# ML estimates for materials that may not exist

| compound | symmetry | system | theory | remark | result |
|---|---|---|---|---|---|
| Bi6 Cu9 Mg2 Rh1 Y4 Zr4 | P3m1 | - | ML-r2SCAN | - | unscreened plasma frequency 1.59 eV |
| LaMoN3 | Pca21 | - | ML-r2SCAN | - | bulk modulus B 133 GPa |
| amorphous 45.7ZrO2-37.2TiO2-6.4Al2O3-10.6HfO2 (mol%) | - | - | ML-r2SCAN+rVV10 | a learned potential made the glass | density (d) 5.19 g/cm3 |
| Na6O2S | Pnma | - | ML-r2SCAN | - | bulk modulus B 37.6 GPa |
| F4 O4 Pd3 | C2/c | fluorine vacancy | an ML model of the study of a defect (r2SCAN+rVV10, against HSE06's band edges) | further charges may be stable | defect formation energy at mid-gap under the most favorable growth conditions 0.81 eV |
| amorphous As17Ge9Se74 | - | - | ML-r2SCAN | a learned potential made the glass | static relative permittivity εr 9.1 |
| Sb2S3(100)/MgTe2(100) interface | - | - | ML-r2SCAN+rVV10 with HSE06 band edges | - | hole barrier from Sb2S3 into MgTe2 -0.62 eV |
| amorphous 80.2SiO2-13.2B2O3-6.6Al2O3 (mol%) | - | - | ML-r2SCAN+rVV10 | a learned potential made the glass | formation energy per atom -2.89 eV per atom |
| Ga0.875In0.125P/GaP0.5As0.5 heterojunction, strained to In0.375Al0.625As (110) | - | - | ML-HSE06 + SOC | this method failed a lab check | electron barrier from In0.125Ga0.875P into GaAs0.5P0.5 -0.05 eV |
| B2 O5 Sn1 | P-1 | single B ↔ Sn site swap, charge: 0 | ML-r2SCAN | - | close anti-site pair energy 3.07 eV |
| Ca2InN2 | C2/m | - | ML-r2SCAN | - | bulk modulus B 70 GPa |
| Cs4Hf5O12 | P-3m1 | (0001) surface | ML-r2SCAN+rVV10 | - | γ_surf 0.28 J/m2 |
| GaAs/ZnS0.625Se0.25Te0.125 heterojunction, strained to InAs0.4375P0.5625 (110) | - | - | ML-HSE06 + SOC | this method failed a lab check | electron barrier from GaAs into ZnS0.625Se0.25Te0.125 0.39 eV |
| amorphous 80TiO2·16TeO2·4ZrO2 | - | - | ML-r2SCAN with HSE06's shift | a learned potential made the glass; this method failed a lab check | predicted band gap energy by the Tauc method 3.79 eV |
| Tb3NiSi2 | Pnma | - | ML-r2SCAN | - | modulus of elasticity in shear 46.8 GPa |
| Ag1 Pd8 Y3 | R3m | - | ML-r2SCAN | - | bulk modulus B 134 GPa |
| amorphous 48.7Al2O3-28.3Nb2O5-23SiO2 (mol%) | - | - | ML-r2SCAN+rVV10 | a learned potential made the glass | modulus of elasticity 107 GPa |
| a-Mo34B47Ti11W8 | - | - | ML-r2SCAN | a learned potential made the glass; the modulus is about 15% above a fully relaxed glass's | modulus of elasticity 276 GPa |
| Se12 Yb11 Zn2 | C2/c | - | ML-r2SCAN | - | bulk modulus B 55 GPa |
| As3 N1 Ti5 | P63/mcm | - | ML-r2SCAN | - | bulk modulus B 161 GPa |
| Sb in the Rh matrix (T = 600 K) | - | - | ML-r2SCAN | - | free energy of grain boundary segregation -0.67 eV |
| NbSi4N7 | F-43m | - | ML-r2SCAN | - | ε_elec from r2SCAN 5.56 |
| a-Ba0.7Ga0.3O1.15/Si interface | - | - | ML-r2SCAN with hybrid band edges | a learned potential made the glass; this method failed a lab check | electron barrier from Si into Ba0.7Ga0.3O1.15 1.05 eV |
| Y1 Zn2 | P-3m1 | - | ML-r2SCAN+D4, from the Fermi surface | - | ⟨ωp⟩ 4.54 eV |